Estimates for ideal, clean interfaces

- Im-3m Ta(110) on P-3m1 Sm2O2S(01-11): surrogate r2SCAN+rVV10 (remark: this method failed a lab check: work of separation) separation work 2.18 J/m2
- P41212 SiO2(101) on P-3m1 MgBe2N2(0001): surrogate r2SCAN+rVV10 separation work 1.8 J/m2
- platinum(111)/tantalum carbide (100) junction: surrogate r2SCAN+rVV10 separation work 3.3 J/m2
- Pm-3m UO3(110) on F-43m InP(100): surrogate r2SCAN+rVV10 separation work 1.55 J/m2
- ThIr$_5$(10-10)/MgMoN$_2$(10-10) junction: surrogate r2SCAN+rVV10 (remark: this method failed a lab check: work of separation) separation work 2.59 J/m2
- calcium oxide (100)/strontium chloride (110) junction: surrogate r2SCAN+rVV10 separation work 0.6 J/m2
- chromium monoboride (010)/manganese arsenide (10-10) junction: surrogate r2SCAN+rVV10 separation work 2.96 J/m2
- YGe(010)/fcc cobalt(110) junction: surrogate r2SCAN+rVV10 separation work 2.96 J/m2
- cubic germanium telluride (100)/AgLaOS(102) junction: surrogate r2SCAN+rVV10 separation work 0.95 J/m2
- CoGa$_3$(100)/trinickel phosphide (110) junction: surrogate r2SCAN+rVV10 separation work 2.65 J/m2
- sodium bromide (110)/titanium trisulfide (10-1) junction: surrogate r2SCAN+rVV10 separation work 0.26 J/m2
- AlB2-type yttrium disilicide (10-10)/barium stannate (100) junction: surrogate r2SCAN+rVV10 (remark: this method failed a lab check: work of separation) separation work 1.52 J/m2